Surrogate-model predictions

In0.5Ga0.5As, with In and Ga in alternate (001) planes (the real alloy is mostly random), Co interstitial carrying total charge +2
functional: ML-estimated HSE06
long-range migration barrier: 0.55 eV

Al2O3, Fe atom at an interstitial site in charge state +2, θ-phase
functional: ML-predicted r2SCAN
diffusion barrier: 0.52 eV

rutile SnO2, N atom at an interstitial site in charge state +5
functional: ML-predicted r2SCAN
migration barrier: 1 eV

zinc-blende AlAs, diffusing Ge interstitials in charge state -2
functional: ML-HSE06
migration energy: 1.08 eV

Ge, Ga(Ge) diffusing via V(Ge) carrying total charge +1, diamond-cubic
functional: estimated HSE06
activation energy for migration: 1.22 eV

Y2O3 [Ia-3], interstitially diffusing Si with charge -2, bixbyite
functional: estimated r2SCAN
diffusion barrier: 1.52 eV

Ga2O3, Ta_Ga with a neighbouring V_Ga in the -2 charge state, β-phase
functional: ML-estimated r2SCAN
activation energy for migration: 2.42 eV

SiC, O(Si) diffusing via V(Si) with charge +2, 3C
functional: ML-predicted HSE06
kinetic barrier to long-range diffusion: 7.77 eV

Sc2O3 [Ia-3], Zr_int [+4], bixbyite
functional: ML-estimated r2SCAN
migration enthalpy: 2.29 eV

rock-salt TiC, substitutional Re on the C sublattice diffusing with a C vacancy
functional: ML-estimated r2SCAN
migration energy: 4.65 eV

zinc-blende GaP, interstitial As with charge +1
functional: ML-estimated r2SCAN
migration barrier: 0.64 eV

SnO [P4/nmm], As interstitial with charge -1, tetragonal
functional: ML-predicted r2SCAN
long-range migration barrier: 0.95 eV